Properties predicted by machine learning for materials that may not exist (not simulated directly):

## β-In0.5Al1.5O3–β-AlGaO3 heterointerface on β-Al1.25Ga0.75O3(010)
an ML model of a dielectric-dependent hybrid + spin-orbit coupling results
remark: this method failed a lab check
ΔEv (β-Al1.5In0.5O3 relative to β-AlGaO3): -0.19 eV

## R-3m Ge4As2Te7(0001) on Fm-3m LaH2(111)
ML-r2SCAN+rVV10 results
remark: this method failed a lab check
work of separation W_sep: 1.08 J m⁻²

## BiSnTaO6 (space group C2/m)
ML-DFT-r2SCAN results
G: 70 GPa

## CaNiP2O7 (space group No. 2)
ML-DFT-r2SCAN results
bulk modulus: 87 GPa

## C2H8N5O3V (space group No. 14)
ML-r2SCAN+rVV10 results
effective mass of electrons: 11.9 m_e

## 1L-WS2 channel with a V0.7Y0.3O1.6N0.4 dielectric
ML-r2SCAN with hybrid band edges results
remark: a learned potential made the glass; this method failed a lab check
ΔEc (V0.7Y0.3O1.6N0.4 minus WS2): 0.47 eV

## Cd0.625Hg0.375S–Cd0.9375Hg0.0625S heterointerface on GaAs(001)
ML-HSE06 + spin-orbit coupling results
remark: this method failed a lab check
ΔEc (Hg0.0625Cd0.9375S relative to Hg0.375Cd0.625S): 0.39 eV

## CaMgPBr (01-15) surface (space group No. 166)
ML-r2SCAN+rVV10 results
ionization potential: 4.55 eV

## Zn0.875Mg0.125O–Ga0.875In0.125N heterointerface on AlN(0001)
ML-HSE06 + spin-orbit coupling results
remark: this method failed a lab check
ΔEc (In0.125Ga0.875N relative to Mg0.125Zn0.875O): -0.18 eV

## Cd2CoAsO6 (space group No. 11)
ML-r2SCAN+U results
hole effective mass mh*: 3.02 m_e

## Cs8SnGeAs2S13 (210) surface (space group No. 216)
ML-r2SCAN+rVV10 results
ionization potential: 4.08 eV

## KZrPO4 (space group No. 14)
ML-DFT-r2SCAN results
effective mass of electrons: 2.42 m_e

## IrGe (space group Pnma), (010) surface
ML-DFT-r2SCAN results
WF: 4.83 eV

## Ba3WN4 (space group Pmn21), W vacancy
ML-r2SCAN with HSE06 band edges results
remark: further charges may be stable
(+/0) charge transition level above the VBM: 1.69 eV

## melt-quenched amorphous hafnium tungsten germanium oxide (Hf0.72W0.24Ge0.04O2.24)
ML-DFT-r2SCAN results
remark: a learned potential made the glass
static relative permittivity: 15.5

## Ca2Zn2(CN2)N2 (space group No. 62)
ML-DFT-HSE06 results
static dielectric constant: 13.2